ML-r2SCAN+rVV10 gives RaHBr (P4/nmm, #129) an effective mass of holes of 1.5 m0.

ML-r2SCAN predicts that RhSr₂KH₈ (P-3m1, #164) has an effective mass of holes of 0.8 m0.

ML-r2SCAN gives Al3RhO6 (R3) an effective mass of holes of 5 m0.

ML-r2SCAN+U predicts that IrCoAcO₆ (P312, #149) has an effective mass of holes of 7 m0.